Ga0.75In0.25Sb/Al0.25Ga0.75As0.375P0.625 interface, pseudomorphic on Al0.0625Ga0.9375Sb(001) by ML-HSE06 + spin-orbit coupling (remark: this method failed a lab check) → CBO (Al0.25Ga0.75As0.375P0.625 relative to In0.25Ga0.75Sb) -0.3 eV
Y2BiRuO8 in Cmmm, native oxygen interstitial (O(i)) by ML-r2SCAN with HSE06 band edges (remark: further charges may be stable) → (0/−1) defect level above the top of the valence band 1.3 eV
a-Al0.77La0.23O0.64N0.57 by ML-r2SCAN+rVV10 (remark: a learned potential made the glass) → dens. 4.1 g/cm³
UZnHgS5 in P3, at 300 K by ML-DFT-r2SCAN → k_L (no isotope scattering) 1.2 W m⁻¹ K⁻¹
AlP0.3125As0.6875/In0.125Ga0.875As0.6875P0.3125 interface, pseudomorphic on GaAs(001) by ML-HSE06 + spin-orbit coupling (remark: this method failed a lab check) → CBO (In0.125Ga0.875As0.6875P0.3125 relative to AlAs0.6875P0.3125) 0.1 eV
AsIrBr2Cl4 in C2 by ML-r2SCAN+U and HSE06 → ε_inf 4.2
fcc Cu, isolated Ga solute atom by ML-DFT-r2SCAN → solution energy referenced to the solute's elemental chemical potential -0.4 eV
stannite Cu2ZnSnS4 by ML-DFT-r2SCAN → isotopically pure average lattice thermal conductivity at 300 K (r2SCAN, BTE) 10 W m⁻¹ K⁻¹